monoclinic Cd1 Li2 Se3 Si1 Te1 (space group Cm), (010) facet; ML-DFT-r2SCAN; surface energy per unit area 0.41 J/m2